Estimated by a model fitted to DFT

At the ML-predicted r²SCAN+rVV10 level, the Pt2Si3(0001) [P6_3/mmc]/gallium arsenide (111)B [F-43m] interface (remark: this method failed a lab check: work of separation) shows an ideal work of separation (W_sep) of 2.1 J/m2.
According to ML-predicted r²SCAN+rVV10, the iridium oxide (100) [P4_2/mnm]/TmIn3(100) [Pm-3m] interface has an ideal work of separation (W_sep) of 3.9 J/m2.
At the ML-predicted r²SCAN+rVV10 level, the Ge2ON2(110) [Cmc2_1]/boron suboxide (01-12) [R-3m] interface shows an ideal work of separation (W_sep) of 3.5 J/m2.
At the ML-predicted r²SCAN+rVV10 level, Ag(001) on TiO2-ended BaTiO3(001) (cubic perovskite structure) (remark: this method failed a lab check: a work of adhesion's change between two substrates) shows a separation work of 1 J/m2.
At the ML-predicted r²SCAN+rVV10 level, Pnma PtSi(101) on Fm-3m Pd(110) shows an ideal work of separation (W_sep) of 3.9 J/m2.
At the ML-predicted r²SCAN+rVV10 level, Fd-3m PrPt2(100) on P-4m2 Ga2AsP(001) [zincblende (100)] (remark: this method failed a lab check: work of separation) shows an ideal work of separation (W_sep) of 2.8 J/m2.
According to ML-predicted r²SCAN+rVV10, the ytterbium(110) [Fm-3m]/Hf3Ge2(100) [P4/mbm] interface has an ideal work of separation (W_sep) of 2.1 J/m2.
According to ML-predicted r²SCAN+rVV10, the FeCo(110) [Pm-3m]/strontium sulfide (100) [Fm-3m] interface (remark: this method failed a lab check: work of separation) has an ideal work of separation (W_sep) of 1 J/m2.
At the ML-predicted r²SCAN+rVV10 level, the tantalum monoboride (010) [Cmcm]/Ti4O5(001) [I4/m] interface shows an ideal work of separation (W_sep) of 3.6 J/m2.
At the ML-predicted r²SCAN+rVV10 level, scheelite-structured YLF(101) with an aluminum(001) overlayer (remark: this method failed a lab check: a work of adhesion's change between two substrates) shows a separation work of 0.4 J/m2.
According to ML-predicted r²SCAN+rVV10, the V3B4(112) [Immm]/palladium silicide (10-10) [P-62m] interface has an ideal work of separation (W_sep) of 3.3 J/m2.
According to ML-predicted r²SCAN+rVV10, the scandium trialuminide (110) [Pm-3m]/copper germanium telluride (010) [Imm2] interface has an ideal work of separation (W_sep) of 1.6 J/m2.
According to ML-predicted r²SCAN+rVV10, Fm-3m Pt(100) on C2/m NiPS3(001) (remark: this method failed a lab check: work of separation) has an ideal work of separation (W_sep) of 1.2 J/m2.
At the ML-predicted r²SCAN+rVV10 level, the cobalt disilicide (110) [Fm-3m]/cobalt distannide (101) [I4/mcm] interface shows an ideal work of separation (W_sep) of 2.2 J/m2.
At the ML-predicted r²SCAN+rVV10 level, P213 PtAl(111) on Im-3m Nb(110) shows an ideal work of separation (W_sep) of 4.2 J/m2.
According to ML-predicted r²SCAN+rVV10, I41md NbP(001) on I4/mmm OsAl2(110) (remark: this method failed a lab check: work of separation) has an ideal work of separation (W_sep) of 4.3 J/m2.
At the ML-predicted r²SCAN+rVV10 level, P21/c Pd7Se2(10-1) on Fm-3m BaO(100) (remark: this method failed a lab check: work of separation) shows an ideal work of separation (W_sep) of 1.2 J/m2.
At the ML-predicted r²SCAN+rVV10 level, P21/c Pt5Se4(001) on P63/mcm Zr5Ge3(10-10) shows an ideal work of separation (W_sep) of 3.2 J/m2.
At the ML-predicted r²SCAN+rVV10 level, the titanium diboride (0001) [P6/mmm]/CdZnTe2(100) [P-4m2] [zincblende (110)] interface (remark: this method failed a lab check: work of separation) shows an ideal work of separation (W_sep) of 2.5 J/m2.
According to ML-predicted r²SCAN+rVV10, the zirconium monogermanide (001) [Pnma]/neodymium(0001) [P6_3/mmc] interface has an ideal work of separation (W_sep) of 2.3 J/m2.
At the ML-predicted r²SCAN+rVV10 level, the rhodium(100) [Fm-3m]/TcP3(100) [Pnma] interface (remark: this method failed a lab check: work of separation) shows an ideal work of separation (W_sep) of 4.3 J/m2.
According to ML-predicted r²SCAN+rVV10, Amm2 BaTiO3(100) on Immm K2PtS2(011) has an ideal work of separation (W_sep) of 0.6 J/m2.
According to ML-predicted r²SCAN+rVV10, Pnma BiF3(010) on P42/nmc ZrO2(001) has an ideal work of separation (W_sep) of 1.4 J/m2.
According to ML-predicted r²SCAN+rVV10, the ZrNi3(10-10) [P6_3/mmc]/dihafnium sulfide (10-10) [P6_3/mmc] interface has an ideal work of separation (W_sep) of 3.4 J/m2.
According to ML-predicted r²SCAN+rVV10, Fm-3m ScSe(100) on P4/nmm Ta2Se(001) has an ideal work of separation (W_sep) of 0.5 J/m2.
At the ML-predicted r²SCAN+rVV10 level, I41/amd ScVO4(101) on Fm-3m SrF2(110) shows an ideal work of separation (W_sep) of 0.9 J/m2.
According to ML-predicted r²SCAN+rVV10, the Ba2Nb5O9(001) [P4/mmm]/Mo3Ga(110) [Pm-3n] interface has an ideal work of separation (W_sep) of 2.5 J/m2.
At the ML-predicted r²SCAN+rVV10 level, the YbPd(111) [Pm-3m]/dysprosium dihydride (111) [Fm-3m] interface shows an ideal work of separation (W_sep) of 1.7 J/m2.
At the ML-predicted r²SCAN+rVV10 level, the iridium(111) [Fm-3m]/barium tungstate (101) [I4_1/a] interface (remark: this method failed a lab check: work of separation) shows an ideal work of separation (W_sep) of 0.7 J/m2.
At the ML-predicted r²SCAN+rVV10 level, the Pt3Si(11-1) [C2/m]/BaMg2Sb2(10-11) [P-3m1] interface (remark: this method failed a lab check: work of separation) shows an ideal work of separation (W_sep) of 1.7 J/m2.
At the ML-predicted r²SCAN+rVV10 level, P-421m BaS3(101) on P63/mmc YSF(0001) shows an ideal work of separation (W_sep) of 0.8 J/m2.
According to ML-predicted r²SCAN+rVV10, the antimony(0001) [R-3m]/Ir3Si(001) [I4/mcm] interface has an ideal work of separation (W_sep) of 2.5 J/m2.